Neural-network predictions for real and hypothetical materials

Calculations on a largely disordered LuY/amorphous SiO2 stack with ML-r²SCAN (remark: a learned potential made the glass; this method failed a lab check) yield an EWF of 3.2 eV.